{"compound": "β-Ga₂O₃/β-AlGaO₃ heterostructure, (001) orientation, at the in-plane lattice constant of β-Al₁.₂₅Ga₀.₇₅O₃", "method": "an ML model of a dielectric-dependent hybrid + SOC", "remark": "this method failed a lab check", "conduction band step from β-Ga₂O₃ to β-AlGaO₃ [eV]": 1.03}
{"compound": "β-AlGaO₃/β-Al₀.₂₅In₀.₅Ga₁.₂₅O₃ heterostructure, (010) orientation, at the in-plane lattice constant of β-Al₀.₇₅In₀.₅Ga₀.₇₅O₃", "method": "an ML model of a dielectric-dependent hybrid + SOC", "remark": "this method failed a lab check", "conduction band step from β-AlGaO₃ to β-Al₀.₂₅In₀.₅Ga₁.₂₅O₃ [eV]": -1.23}
{"compound": "β-AlIn0.5Ga0.5O3/β-In0.25Ga1.75O3 on β-AlGaO3(010)", "method": "an ML model of a dielectric-dependent hybrid + SOC", "remark": "this method failed a lab check", "conduction band step from β-AlIn₀.₅Ga₀.₅O₃ to β-In₀.₂₅Ga₁.₇₅O₃ [eV]": -0.23}
{"compound": "β-Al0.75In0.5Ga0.75O3/β-AlGaO3 on β-Al0.25In0.25Ga1.5O3(010)", "method": "an ML model of a dielectric-dependent hybrid + SOC", "remark": "this method failed a lab check", "conduction band step from β-Al₀.₇₅In₀.₅Ga₀.₇₅O₃ to β-AlGaO₃ [eV]": 1.04}
{"compound": "β-Al₀.₅In₀.₂₅Ga₁.₂₅O₃/β-Al₁.₂₅In₀.₂₅Ga₀.₅O₃ heterostructure, (2̄01) orientation, at the in-plane lattice constant of β-Al₀.₅In₀.₂₅Ga₁.₂₅O₃", "method": "an ML model of a dielectric-dependent hybrid + SOC", "remark": "this method failed a lab check", "conduction band step from β-Al₀.₅In₀.₂₅Ga₁.₂₅O₃ to β-Al₁.₂₅In₀.₂₅Ga₀.₅O₃ [eV]": 0.47}
{"compound": "SrSnO3/LaAl0.75Sc0.25O3 on BaSnO3(001)", "method": "an ML model of a dielectric-dependent hybrid + SOC", "remark": "this method failed a lab check", "conduction band step from SrSnO₃ to LaAl₀.₇₅Sc₀.₂₅O₃ [eV]": 2.34}
{"compound": "CaₓPb₁₋ₓTiO₃ (x = 0.5)/BaTiO₃ heterostructure, (001) orientation, at the in-plane lattice constant of KSbO₃", "method": "an ML model of a dielectric-dependent hybrid + SOC", "remark": "this method failed a lab check", "conduction band step from Ca₀.₅Pb₀.₅TiO₃ to BaTiO₃ [eV]": -0.24}
{"compound": "KTaₓSb₁₋ₓO₃ (x = 0.25)/PbHfₓTi₁₋ₓO₃ (x = 0.75) heterostructure, (001) orientation, at the in-plane lattice constant of KTa₀.₇₅Sb₀.₂₅O₃", "method": "an ML model of a dielectric-dependent hybrid + SOC", "remark": "this method failed a lab check", "conduction band step from KTa₀.₂₅Sb₀.₇₅O₃ to PbHf₀.₇₅Ti₀.₂₅O₃ [eV]": 1.65}
{"compound": "SrZrO₃/KTaₓSb₁₋ₓO₃ (x = 0.25) heterostructure, (001) orientation, at the in-plane lattice constant of LaScO₃", "method": "an ML model of a dielectric-dependent hybrid + SOC", "remark": "this method failed a lab check", "conduction band step from SrZrO₃ to KTa₀.₂₅Sb₀.₇₅O₃ [eV]": -3.22}
{"compound": "SrSnO₃/BaₓPb₁₋ₓZrO₃ (x = 0.5) heterostructure, (001) orientation, at the in-plane lattice constant of Ba₀.₅Pb₀.₅SnO₃", "method": "an ML model of a dielectric-dependent hybrid + SOC", "remark": "this method failed a lab check", "conduction band step from SrSnO₃ to Ba₀.₅Pb₀.₅ZrO₃ [eV]": 1.32}
{"compound": "SrHfₓTi₁₋ₓO₃ (x = 0.25)/KₓAg₁₋ₓNbO₃ (x = 0.5) heterostructure, (001) orientation, at the in-plane lattice constant of KTaO₃", "method": "an ML model of a dielectric-dependent hybrid + SOC", "remark": "this method failed a lab check", "conduction band step from SrHf₀.₂₅Ti₀.₇₅O₃ to K₀.₅Ag₀.₅NbO₃ [eV]": -0.63}
{"compound": "PbTiO₃/SrZrₓSn₁₋ₓO₃ (x = 0.5) heterostructure, (001) orientation, at the in-plane lattice constant of Sr₀.₅Pb₀.₅SnO₃", "method": "an ML model of a dielectric-dependent hybrid + SOC", "remark": "this method failed a lab check", "conduction band step from PbTiO₃ to SrZr₀.₅Sn₀.₅O₃ [eV]": 2.77}
{"compound": "β-AlGaO₃/β-Ga₂O₃ heterostructure, (2̄01) orientation, at the in-plane lattice constant of β-Al₀.₂₅Ga₁.₇₅O₃", "method": "an ML model of a dielectric-dependent hybrid + SOC", "remark": "this method failed a lab check", "conduction band step from β-AlGaO₃ to β-Ga₂O₃ [eV]": -0.85}
{"compound": "NaNbO₃/AgSbO₃ heterostructure, (001) orientation, at the in-plane lattice constant of KTaO₃", "method": "an ML model of a dielectric-dependent hybrid + SOC", "remark": "this method failed a lab check", "conduction band step from NaNbO₃ to AgSbO₃ [eV]": -1.68}
{"compound": "β-Ga₂O₃/β-Al₀.₂₅In₀.₅Ga₁.₂₅O₃ heterostructure, (2̄01) orientation, at the in-plane lattice constant of β-AlIn₀.₂₅Ga₀.₇₅O₃", "method": "an ML model of a dielectric-dependent hybrid + SOC", "remark": "this method failed a lab check", "conduction band step from β-Ga₂O₃ to β-Al₀.₂₅In₀.₅Ga₁.₂₅O₃ [eV]": -0.04}
{"compound": "Ba0.5Sr0.5Sn0.25Ge0.75O3/CaZr0.5Ge0.5O3 on KTaO3(001)", "method": "an ML model of a dielectric-dependent hybrid + SOC", "remark": "this method failed a lab check", "conduction band step from Ba₀.₅Sr₀.₅Sn₀.₂₅Ge₀.₇₅O₃ to CaZr₀.₅Ge₀.₅O₃ [eV]": 3.90}